formula & method & remark & formation energy [eV/atom] \\
\hline
P0.44Bi0.32Y0.24O1.94 glass & ML-r2SCAN+rVV10 & a learned potential made the glass & -2.53 \\
Si0.44Lu0.21B0.19Al0.16O1.72 glass & ML-r2SCAN+rVV10 & a learned potential made the glass & -3.08 \\
amorphous Sn51Ge34W15 oxide & ML-r2SCAN+rVV10 & a learned potential made the glass & -1.77 \\
non-crystalline B30Fe64Ge6 & ML-r2SCAN meta-GGA & a learned potential made the glass & 0.00 \\
amorphous Ni82N18 & ML-r2SCAN meta-GGA & a learned potential made the glass & 0.16 \\
amorphous P29B23Co48 & ML-r2SCAN meta-GGA & a learned potential made the glass & -0.15 \\
amorphous C80H20 at 2.521 g/cm³ & ML-r2SCAN+rVV10 & a learned potential made the glass & 0.43 \\
amorphous Zr50N19Pd24Ti7 & ML-r2SCAN meta-GGA & a learned potential made the glass & -0.87 \\
N69Ti31 glass (2.826 g/cm3) & ML-r2SCAN+rVV10 & a learned potential made the glass & -0.90 \\
Si0.76B0.2Bi0.04O1.88 glass & ML-r2SCAN+rVV10 & a learned potential made the glass & -2.85 \\
Sn0.53Ga0.29In0.09Al0.09O1.765 glass & ML-r2SCAN+rVV10 & a learned potential made the glass & -1.93 \\
Ge45Si13Ti42 glass & ML-r2SCAN+rVV10 & a learned potential made the glass & -0.34 \\
non-crystalline Al14Cu5W49Zr32 & ML-r2SCAN meta-GGA & a learned potential made the glass & 0.16 \\
Ag28Si35Te37 glass & ML-r2SCAN+rVV10 & a learned potential made the glass & 0.10 \\
B0.62Si0.19H0.11N0.08 glass (1.980 g/cm3) & ML-r2SCAN+rVV10 & a learned potential made the glass & 0.09 \\
amorphous Ti52La24Ba19Zr5 oxide & ML-r2SCAN+rVV10 & a learned potential made the glass & -3.50 \\
Ga0.51Al0.49O1.5 glass & ML-r2SCAN+rVV10 & a learned potential made the glass & -2.58 \\
amorphous Si50Ni46Sr4 oxide & ML-r2SCAN+rVV10 & a learned potential made the glass & -2.55 \\
non-crystalline B7Co79Fe14 & ML-r2SCAN meta-GGA & a learned potential made the glass & 0.08 \\
amorphous Nb80Ta16Ti4 oxide & ML-r2SCAN+rVV10 & a learned potential made the glass & -2.89 \\
Ga33Ge18Se23Te26 glass & ML-r2SCAN+rVV10 & a learned potential made the glass & -0.29 \\
Ba0.52Hf0.48O1.48 glass & ML-r2SCAN+rVV10 & a learned potential made the glass & -3.46 \\
amorphous Fe80P16Si4 & ML-r2SCAN meta-GGA & a learned potential made the glass & -0.09 \\
Si0.57Ba0.2Ti0.13La0.1O1.75 glass & ML-r2SCAN+rVV10 & a learned potential made the glass & -3.20 \\
amorphous Ti47Cr35La18 oxide & ML-r2SCAN+rVV10 & a learned potential made the glass & -2.97 \\
amorphous Si50Sr50 oxynitride with 57% N & ML-r2SCAN+rVV10 & a learned potential made the glass & -2.07 \\
amorphous Ca71B15Ti9Zr5 & ML-r2SCAN meta-GGA & a learned potential made the glass & 0.06 \\
Si0.67B0.22P0.11O1.945 glass & ML-r2SCAN+rVV10 & a learned potential made the glass & -2.80 \\
Al0.56Ti0.33Hf0.11O1.72 glass & ML-r2SCAN+rVV10 & a learned potential made the glass & -3.31 \\
Zn0.58Sn0.27Si0.15O1.42 glass & ML-r2SCAN+rVV10 & a learned potential made the glass & -1.88 \\
Ge0.71Zr0.14Ti0.11Ta0.04O2.02 glass & ML-r2SCAN+rVV10 & a learned potential made the glass & -2.19 \\
non-crystalline B27Co33Fe20Rh20 & ML-r2SCAN meta-GGA & a learned potential made the glass & -0.04 \\